Calculated results with some random noise added

The nearest-neighbour configuration of the V_Si defect and substitutional O on the C site in 4H-SiC (P63mc) was studied in approximate HSE06 (remark: v_Si can rearrange into a lower defect), where its binding energy (positive if they attract) (O_C(0) + v_Si(-1) → O_C–v_Si(-1)) equals 4.79 eV.
Within approximate HSE06, Sc on Hf's site next to W on Hf's site in monoclinic HfO2 is found to have an energy gain upon Sc_Hf(-1) + W_Hf(-1) → Sc_Hf–W_Hf(-2) of -0.03 eV.
Within approximate HSE06, a nearest-neighbor pair of a fluorine interstitial and substitutional antimony on the silicon sublattice in silicon is found to have a binding energy (positive if they attract) (Sb_Si(+1) + F_i(-1) → Sb_Si–F_i(0)) of 0.82 eV.
Within approximate HSE06, Be on Ga's site next to Li on Ga's site in wurtzite GaN (remark: the host may rearrange around Be_Ga–Li_Ga(0)) is found to have a reaction energy gain for Be_Ga(0) + Li_Ga(0) → Be_Ga–Li_Ga(0) of 1.09 eV.
Be on Ga's site next to F on O's site in beta-Ga2O3 (C2/m) was studied in approximate HSE06, where its charge-conserving binding energy for Be_Ga(0) + F_O(+1) → Be_Ga–F_O(+1) equals -0.27 eV.
Ti substituting for Hf next to substitutional N on the O site in hafnon, HfSiO4 was studied in approximate HSE06, where its energy lowering upon pairing, N_O(+2) + Ti_Hf(0) → N_O–Ti_Hf(+2) equals 0.88 eV.
Within approximate HSE06, Se at a site normally held by As with one H atom in an interstitial position as its nearest neighbour in cubic GaAs is found to have a binding energy evaluated at mid-gap of -0.05 eV.
Si on the Zr site paired with a F_i interstitial in monoclinic ZrO2 (P21/c) was studied in approximate HSE06 (remark: the host may rearrange around Si_Zr–F_i(0); Si_Zr–F_i can rearrange into a lower defect; the host may rearrange around F_i(0); F_i can rearrange into a lower defect), where its binding energy with pair and constituents neutral equals 0.95 eV.
Within approximate HSE06, C on the Al site next to substitutional Si on the Al sublattice in α-Al2O3 (remark: the host may rearrange around C_Al(-2)) is found to have a binding energy (attraction positive) for C_Al(-2) + Si_Al(+1) → C_Al–Si_Al(-1) of 1.81 eV.
The N_O-H_i pair in rutile SnO2 (P42/mnm) was studied in approximate HSE06, where its binding energy for N_O(-1) + H_i(+1) → N_O–H_i(0) equals 1.78 eV.
Within approximate HSE06, Ga on Al's site next to Ga on Al's site in w-AlN is found to have a neutral complex dissociation energy of -0.46 eV.
The O-on-C substitution in the first coordination shell of Ge on the C sublattice in diamond was studied in approximate HSE06, where its binding energy (positive if they attract) (Fermi level at the conduction band's bottom) equals 3.36 eV.
Within approximate HSE06, the first-neighbour pair formed by H at an interstitial site and the Re-on-W substitution in bulk 2H-WSe2 (remark: the donor level of Re_W is probably too deep) is found to have a binding energy (positive if they attract) (between neutral defects) of 0.61 eV.
Within approximate HSE06, one Ga atom in place of a host Si atom and the Sn_Si substitutional defect side by side in quartz (SiO2) (P3221) is found to have a neutral-state association energy of 0.19 eV.
Within approximate HSE06, a complex of tin substituting for indium and a V_In vacancy in bixbyite In2O3 is found to have a Fermi-level-dependent binding energy at the conduction band's bottom of 1.23 eV.
P on the Si sublattice directly beside an empty N lattice site in β-Si3N4 was studied in approximate HSE06 (remark: P_Si–v_N can rearrange into a lower defect), where its complex binding energy with E_F at mid-gap equals 2.05 eV.